Properties predicted by machine learning for known or invented materials (not calculations):

Task: estimate the ML-r2SCAN+U result for orthorhombic ZnGaCrO₄ (space group Imma).
Answer: ω_max 702 cm-1

Q: What does ML-r2SCAN give for Tl2ZnB2O5 (space group Pma2)?
A: The ω_max is 1427 cm-1.

Task: estimate the ML-r2SCAN+rVV10 result for monoclinic Nb₂S₃I₄ (space group C2).
Answer: ω_max 518 cm-1

Task: estimate the ML-r2SCAN result for tetragonal ordered Ba₀.₅Ca₀.₅Si₄O₉ (space group I4/mmm).
Answer: ω_max 1274 cm-1

Task: estimate the ML-r2SCAN+rVV10 result for tetragonal LaAgBiPd (space group I4̄m2).
Answer: ω_max 147 cm-1

Task: estimate the ML-r2SCAN+rVV10 result for monoclinic C₆H₂NF₅ (space group Cc).
Answer: ω_max 3423 cm-1

Q: What does ML-r2SCAN+U give for tetragonal ZnCoSiO₄ (space group P4₁22)?
A: The ω_max is 850 cm-1.

Task: estimate the ML-r2SCAN+rVV10 result for monoclinic PbN₂Se₂ (space group C2/m).
Answer: ω_max 2034 cm-1